Surrogate-model predictions

Within ML-HSE06, Fe replacing an Al atom paired with an extra, interstitial K atom in α-Al2O3 (remark: shallow levels aren't counted) is found to have a depth of the +1/0 level below the CBM of 4.49 eV.
Within estimated HSE06, the 1NN complex of Mo on the Sr sublattice with substitutional Na on the Sr site in tetragonal SrTiO3 (remark: shallow levels aren't counted) is found to have a +1/0 level relative to the VBM of 2.52 eV.
A complex of a F_O substitution and an O_Si substitution in α-quartz SiO2 was studied in ML-predicted HSE06 (remark: shallow levels aren't counted), where its CBM-referenced depth of ε(0/-1) equals 4.16 eV.
Within ML-predicted r2SCAN, Ga migration by the vacancy mechanism in NiSi (Pnma) (orthorhombic, on Ni's site, paired with a vacancy of Ni) is found to have a kinetic barrier to long-range diffusion of 2.48 eV.
Within ML-HSE06, the Cl-on-O substitution paired with the K interstitial at nearest-neighbour distance in monoclinic ZrO2 (remark: shallow levels aren't counted) is found to have a transition level above valence band (+4/+2) of 0.41 eV.
Within estimated HSE06, a complex of Cl replacing an O atom and a Sn_In substitution in bixbyite In2O3 (Ia-3) is found to have a binding energy evaluated at mid-gap of -0.67 eV.
Within ML-HSE06, Co on the C site paired with a C vacancy carrying total charge +1 in SiC (3C) is found to have a rate-limiting migration barrier of 5.71 eV.
Within ML-HSE06, an O_S substitution next to a Cu_i interstitial in bulk 2H-WS2 is found to have a binding energy of the -1 complex of 0.19 eV.
C on N's site next to Mg on B's site in bulk hexagonal BN was studied in ML-estimated HSE06, where its complex binding energy, C_N(0) + Mg_B(-1) → C_N–Mg_B(-1) equals 0.2 eV.
The In vacancy beside O replacing a P atom in zinc-blende InP was studied in ML-HSE06 (remark: shallow levels aren't counted), where its ε(0/-1) referenced to the valence band edge equals 0.43 eV.
The nearest-neighbour pair of the Sr-on-Ga substitution and Li substituting for Ga in zinc-blende GaAs (F-43m) was studied in ML-HSE06, where its fixed-charge binding energy (q = 0) equals 0.88 eV.
The Li interstitial carrying total charge +1 in ZnS (zinc-blende) was studied in ML-estimated HSE06, where its kinetic barrier to long-range diffusion equals 0.57 eV.